# Output of a DFT surrogate for materials that may not exist (not simulated directly)

When substitutional Zr on the Mg site (Zr_Mg) in CaMg3SiN4 in I41/a is calculated with ML-r²SCAN with HSE06 band edges (remark: further charges may be stable), the (0/-) level relative to the valence band maximum is 3.66 eV. When substitutional Mg on the La site (Mg_La) in Ca2LaNbO6 in Pc is calculated with ML-DD-RSH-CAM (remark: further charges may be stable), the (0/-) level relative to the valence band maximum is 2.04 eV. We ran ML-HSE06 on a Cd-on-Se antisite defect (Cd_Se) in cadmium indium selenide (CdIn2Se4) in I-4 (remark: further charges may be stable) and found that its (0/-) level relative to the valence band maximum is 2.02 eV. When substitutional Mg on the Sn site (Mg_Sn) in tin arsenide (SnAs) in C2/m is calculated with ML-HSE06 (remark: further charges may be stable), the (0/-) level relative to the valence band maximum is 0.09 eV. We ran ML-r²SCAN+rVV10 with HSE06 band edges on substitutional Nb on the Th site (Nb_Th) in thorium nitride bromide (ThNBr) in P4/nmm (remark: further charges may be stable) and found that its (0/-) level relative to the valence band maximum is 3.32 eV. We ran ML-HSE06 on Sm vacancy in PrSmTeS2 in P-1 (remark: further charges may be stable; 4f levels left out) and found that its (0/-) level relative to the valence band maximum is 0.55 eV. When a Cr-on-N antisite defect (Cr_N) in Ca6FeCrN6 in R3 is calculated with ML-HSE06 (remark: further charges may be stable), the (0/-) level relative to the valence band maximum is 1.28 eV. We ran ML-r²SCAN with HSE06 band edges on a vacant N site (Va_N) in YGaN2 in Pbca (remark: further charges may be stable) and found that its (0/-) level relative to the valence band maximum is 2.69 eV.